A fitted model's guesses for known or invented materials (not simulated directly):

[ML-r²SCAN with HSE06's shift] non-crystalline (SnO2)0.77(WO3)0.16(Ga2O3)0.07 (remark: a learned potential made the glass; this method failed a lab check): predicted Tauc gap = 3.1 eV
[ML-DFT (r2SCAN)] Tb2Ga7Ag8BiO19 (C2/m, no. 12) (remark: 4f levels left out): predicted band gap = 1.4 eV
[ML-r²SCAN+rVV10 with HSE06 band edges] film of AuSn(10-11) on rhombohedral BaTiO3(11-20) (remark: this method failed a lab check): electron barrier = 0.3 eV
[ML-DFT (r2SCAN)] Hf3TiB4 (Pm, no. 6): bulk modulus = 200 GPa
[ML-DFT (r2SCAN)] ScTi3CoRu5 (C2/m): plasma frequency = 3.7 eV
[ML-r²SCAN+rVV10 with HSE06 band edges] GaS (P63/mmc, no. 194), C atom occupying a S lattice site, at the allowed chemical potentials that minimize its formation energy (remark: further charges may be stable): formation energy with Fermi level in mid gap = 2.8 eV
[an ML model of a dielectric-dependent hybrid with spin–orbit coupling] LaAl0.25Sc0.75O3/SrSnO3 on GdScO3(001) (remark: this method failed a lab check): hole barrier from the first layer into the second = 0.8 eV
[ML-r²SCANh] Sn2PbO6 (C2/m, no. 12) (remark: without LO-TO splitting): highest zone-center phonon = 671 cm-1